# Neural-network predictions for possibly hypothetical materials (not simulated directly)

At the ML-DFT (r2SCAN) level, the (201) surface of Al6CON4 (P21) (from the bulk band edges) shows an IP of 5.85 eV.
At the ML-DFT (r2SCAN) level, scandium oxide hydroxide(100) (No. 11) (from the bulk band edges) shows an IP of 5.99 eV.
According to ML-hybrid DFT (HSE06), the (110) surface of Ba2Ag2S3 (C2/m) (from the bulk band edges) has an IP of 4.58 eV.
At the ML-DFT (r2SCAN) level, Ca₄Hf₂O₁₂TiZr(101) (No. 2) (from the bulk band edges) shows an IP of 5.83 eV.